| Formula | Symmetry | Functional | Electronic permittivity |
|---|---|---|---|
| triclinic Zr7TiO16 | #2 | ML-HSE06 | 4.6 |